Estimates for ideal, clean interfaces

Q: What does estimated r2SCAN+rVV10 give for cubic LaCd(100) grown on tetragonal CuAu(110)?
A: The work of separation per unit area is 2.7 J m⁻².

Q: What does estimated r2SCAN+rVV10 give for C2/m NbSb2(20-1) on R-3m As(0001)?
A: The work of separation per unit area is 0.6 J m⁻².

Task: estimate the estimated r2SCAN+rVV10 result for hexagonal Pt$_2$Ge(11-21) grown on tetragonal Hf$_5$Te$_4$(110).
Answer: work of separation per unit area 2 J m⁻²

Q: What does estimated r2SCAN+rVV10 give for tetragonal MoSi$_2$(001) grown on tetragonal TiGa$_3$(001)?
A: The work of separation per unit area is 3.1 J m⁻².

Task: estimate the estimated r2SCAN+rVV10 result for orthorhombic CaTi$_2$O$_4$(021) grown on trigonal Co$_2$AlSi$_2$(01-11).
Answer: work of separation per unit area 3 J m⁻²

Q: What does estimated r2SCAN+rVV10 give for P4/mbm V3B2(201) on P63/mcm Zr5Si3(10-10)?
A: The work of separation per unit area is 4.6 J m⁻².

Q: What does estimated r2SCAN+rVV10 give for face-centered cubic Al(111) grown on hexagonal NiSb(10-11)?
A: The work of separation per unit area is 2.5 J m⁻².

Q: What does estimated r2SCAN+rVV10 give for orthorhombic FeP$_2$(101) grown on orthorhombic perovskite KNbO$_3$(100)?
A: The work of separation per unit area is 0.4 J m⁻².

Task: estimate the estimated r2SCAN+rVV10 result for Pnma Pt2Ge3(001) on I4/mcm Hf2Si(101).
Answer: work of separation per unit area 3.4 J m⁻²

Q: What does estimated r2SCAN+rVV10 give for Fm-3m PbSe(100) on R3m GeTe(11-20)?
A: The work of separation per unit area is 0.4 J m⁻².

Task: estimate the estimated r2SCAN+rVV10 result for hexagonal Hf(10-10) grown on CaFe2O4-type SrY$_2$O$_4$(100) (remark: this method failed a lab check: work of separation).
Answer: work of separation per unit area 1.6 J m⁻²

Q: What does estimated r2SCAN+rVV10 give for cubic CoAl(100) grown on cubic IrP$_3$(100) (remark: this method failed a lab check: work of separation)?
A: The work of separation per unit area is 4.9 J m⁻².

Task: estimate the estimated r2SCAN+rVV10 result for P63/mmc Tm(10-10) on Pm-3m Ni3Ge(100).
Answer: work of separation per unit area 4.3 J m⁻²

Q: What does estimated r2SCAN+rVV10 give for trigonal Ta$_2$C(10-10) grown on W5Si3-type V$_5$Si$_3$(100)?
A: The work of separation per unit area is 5.6 J m⁻².

Q: What does estimated r2SCAN+rVV10 give for hexagonal ZrNi$_3$(10-10) grown on cubic Fe$_3$O$_4$(111)?
A: The work of separation per unit area is 3.2 J m⁻².

Q: What does estimated r2SCAN+rVV10 give for rhombohedral trifluoride-type AlF$_3$(01−12) with a CuZn(110) overlayer (remark: this method failed a lab check: a work of adhesion's change between two substrates)?
A: The interface separation energy is 0.3 J m⁻².

Q: What does estimated r2SCAN+rVV10 give for tetragonal TaO$_2$(100) grown on CsCl-type VTc(111)?
A: The work of separation per unit area is 2.6 J m⁻².

Task: estimate the estimated r2SCAN+rVV10 result for trigonal Ni$_2$In$_3$(01-11) grown on tetragonal BaSrTi$_2$O$_6$(110) [perovskite (100)] (remark: this method failed a lab check: work of separation).
Answer: work of separation per unit area 1 J m⁻²

Task: estimate the estimated r2SCAN+rVV10 result for face-centered cubic Pt(100) grown on tetragonal PbTiO$_3$(210) (remark: this method failed a lab check: work of separation).
Answer: work of separation per unit area 1.8 J m⁻²

Task: estimate the estimated r2SCAN+rVV10 result for α-Co$_2$Si(001) grown on cubic PbTe(100) (remark: this method failed a lab check: work of separation).
Answer: work of separation per unit area 1.4 J m⁻²

Q: What does estimated r2SCAN+rVV10 give for orthorhombic BaMgF$_4$(010) grown on cubic CsAu(100)?
A: The work of separation per unit area is 0.4 J m⁻².

Task: estimate the estimated r2SCAN+rVV10 result for cubic LaRh$_2$(110) grown on ε-Ni$_3$N(10-11).
Answer: work of separation per unit area 3.5 J m⁻²

Q: What does estimated r2SCAN+rVV10 give for B1 HoS(100) grown on tetragonal TaO$_2$(110)?
A: The work of separation per unit area is 1.7 J m⁻².

Q: What does estimated r2SCAN+rVV10 give for B2 ThTe(100) grown on tetragonal AgLaOS(102) (remark: this method failed a lab check: work of separation)?
A: The work of separation per unit area is 2.6 J m⁻².

Task: estimate the estimated r2SCAN+rVV10 result for tetragonal Ti$_5$Te$_4$(100) grown on cubic YB$_6$(111).
Answer: work of separation per unit area 0.6 J m⁻²

Q: What does estimated r2SCAN+rVV10 give for orthorhombic HfSi$_2$(010) grown on γ-Ni(111)?
A: The work of separation per unit area is 4.7 J m⁻².

Q: What does estimated r2SCAN+rVV10 give for γ-Ca$_2$GeO$_4$(101) grown on orthorhombic Ag$_3$PS$_4$(100)?
A: The work of separation per unit area is 1.1 J m⁻².

Task: estimate the estimated r2SCAN+rVV10 result for trigonal Li$_2$ZrF$_6$(10-10) grown on tetragonal Sr$_4$As$_2$O(001).
Answer: work of separation per unit area 0.7 J m⁻²

Q: What does estimated r2SCAN+rVV10 give for Na(110) on WB(110) (α-MoB structure) (remark: this method has passed no lab check, and failed one on pairs that react)?
A: The interface separation energy is 1.5 J m⁻².

Task: estimate the estimated r2SCAN+rVV10 result for body-centered tetragonal Pa(110) grown on cubic Cu$_3$Au(111).
Answer: work of separation per unit area 3.3 J m⁻²

Q: What does estimated r2SCAN+rVV10 give for Sc(0001) on Al2O3(0001) (corundum structure) (remark: this method failed a lab check: a work of adhesion's change between two substrates)?
A: The interface separation energy is 2.4 J m⁻².

Task: estimate the estimated r2SCAN+rVV10 result for R-3m TlErS2(0001) on Fm-3m Rb2PtCl6(111).
Answer: work of separation per unit area 0.2 J m⁻²